Within ML-DFT-r2SCAN, Cu and W on each other's sites in CuW (Pmma) (charge: 0) is found to have a site-exchange energy for two neighboring atoms of 1.4 eV.

Within ML-r2SCAN+rVV10 with HSE06 band edges, 1L-Sb2Te3 contacted by Nb(100) (remark: this method failed a lab check) is found to have a Schottky barrier height for electrons of -0.1 eV.

Within ML-DFT-r2SCAN, Be5Ga3B4 (P1) is found to have a G of 98 GPa.

Within ML-r2SCAN+rVV10 with HSE06 band edges, 1L-MoSe2 contacted by Td-MoTe2 (remark: this method failed a lab check) is found to have a Schottky barrier height for electrons of 0.9 eV.